Surrogate-model predictions

We ran ML-predicted r2SCAN+rVV10 on fluorite-type NiSi2(110) on a cubic SrMg(100) substrate and found that its work of separation is 1.87 J/m².

When α-V2C(010) on a hexagonal NbB2(10-11) substrate is calculated with ML-predicted r2SCAN+rVV10, the work of separation is 4 J/m².

We ran ML-predicted r2SCAN+rVV10 on fcc Cu(100) on a tetragonal AgAlS2(110) substrate (remark: this method failed a lab check: work of separation) and found that its work of separation is 1.31 J/m².

When tetragonal TiAl(001) on a hexagonal AuSn(10-10) substrate is calculated with ML-predicted r2SCAN+rVV10, the work of separation is 3.29 J/m².

When orthorhombic CaCl2(110) on a hexagonal GaS(0001) substrate is calculated with ML-predicted r2SCAN+rVV10, the work of separation is 0.16 J/m².

When fcc Cu(110) on a C40 NbGe2(10-11) substrate is calculated with ML-predicted r2SCAN+rVV10, the work of separation is 2.89 J/m².

We ran ML-predicted r2SCAN+rVV10 on hexagonal NiSb(10-11) on an orthorhombic KAuO2(010) substrate (remark: this method failed a lab check: work of separation) and found that its work of separation is 0.64 J/m².

We ran ML-predicted r2SCAN+rVV10 on P63/mmc Mg(10-10) on Pm-3m LaMg(110) and found that its work of separation is 1.51 J/m².

When P63/mmc Ru(10-11) on Pnma SrCO3(101) is calculated with ML-predicted r2SCAN+rVV10 (remark: this method failed a lab check: work of separation), the work of separation is 0.76 J/m².

When hexagonal PtSb(10-11) on a rhombohedral NiS(11-20) substrate is calculated with ML-predicted r2SCAN+rVV10, the work of separation is 1.35 J/m².

When C40 TaGe2(10-10) on a monoclinic NbAs2(20-1) substrate is calculated with ML-predicted r2SCAN+rVV10, the work of separation is 2.29 J/m².

When Hf(0001) on top of SrMoO4(001) (scheelite structure) is calculated with ML-predicted r2SCAN+rVV10 (remark: this method failed a lab check: a work of adhesion's change between two substrates), the work of separation is 2.26 J/m².

We ran ML-predicted r2SCAN+rVV10 on fluorite-type NiSi2(111) on a cubic MgAg(110) substrate and found that its work of separation is 2.04 J/m².

When Pt(111) on Zr-ended Zr2SnC(0001) (211 MAX structure) is calculated with ML-predicted r2SCAN+rVV10 (remark: this method has passed no lab check, and failed one on pairs that react), the work of separation is 5.93 J/m².

When cubic SrMg(110) on a tetragonal Zr3Te(110) substrate is calculated with ML-predicted r2SCAN+rVV10, the work of separation is 1.95 J/m².

We ran ML-predicted r2SCAN+rVV10 on tetragonal FePt(101) on a tetragonal BaMoO4(101) substrate (remark: this method failed a lab check: work of separation) and found that its work of separation is 0.55 J/m².

When trigonal Ti3O(0001) on a cubic LaPd3(111) substrate is calculated with ML-predicted r2SCAN+rVV10, the work of separation is 3.78 J/m².

We ran ML-predicted r2SCAN+rVV10 on cubic LiCl(100) on a rhombohedral NiCl2(0001) substrate and found that its work of separation is 0.22 J/m².

When orthorhombic PdGe(011) on a tetragonal Ir3Si(001) substrate is calculated with ML-predicted r2SCAN+rVV10, the work of separation is 3.3 J/m².

We ran ML-predicted r2SCAN+rVV10 on Ca(111) on Ta-ended Ta2N(10−11) (ε-Fe2N structure) (remark: this method has passed no lab check, and failed one on pairs that react) and found that its work of separation is 2.52 J/m².

When FeB-type ZrGe(110) on a hexagonal Zr5Ge3(10-10) substrate is calculated with ML-predicted r2SCAN+rVV10, the work of separation is 3.77 J/m².

When Pm-3m HoMg(100) on P63/mmc La(0001) is calculated with ML-predicted r2SCAN+rVV10, the work of separation is 1.84 J/m².

We ran ML-predicted r2SCAN+rVV10 on monoclinic Co2Al9(011) on a 6H SiC(0001)B substrate (remark: this method failed a lab check: work of separation) and found that its work of separation is 3.51 J/m².

When hexagonal LaGa2(10-12) on a tetragonal CoPt(001) substrate is calculated with ML-predicted r2SCAN+rVV10, the work of separation is 3.21 J/m².

When orthorhombic NiGe(001) on a fcc Cu(111) substrate is calculated with ML-predicted r2SCAN+rVV10, the work of separation is 2.69 J/m².

We ran ML-predicted r2SCAN+rVV10 on Hf(0001) on top of Sc-ended ScB2(11−21) (aluminium diboride structure) (remark: this method has passed no lab check, and failed one on pairs that react) and found that its work of separation is 2.68 J/m².

When Pm-3m TlCl(110) on Fm-3m PbTe(110) is calculated with ML-predicted r2SCAN+rVV10, the work of separation is 0.45 J/m².

We ran ML-predicted r2SCAN+rVV10 on Pnnm InS(010) on C2/m Ga4GeO8(20-1) and found that its work of separation is 0.88 J/m².

When L10 NbIr(100) on an orthorhombic Ag2SeO4(001) substrate is calculated with ML-predicted r2SCAN+rVV10 (remark: this method failed a lab check: work of separation), the work of separation is 4.25 J/m².

When tetragonal MgF2(100) on a rhombohedral NaHF2(01-12) substrate is calculated with ML-predicted r2SCAN+rVV10, the work of separation is 0.58 J/m².

We ran ML-predicted r2SCAN+rVV10 on tetragonal TaMoN(001) on an orthorhombic HfSi2(021) substrate and found that its work of separation is 1.57 J/m².

When cubic Fe(110) on a tetragonal CuGaS2(101) substrate is calculated with ML-predicted r2SCAN+rVV10 (remark: this method failed a lab check: work of separation), the work of separation is 2.09 J/m².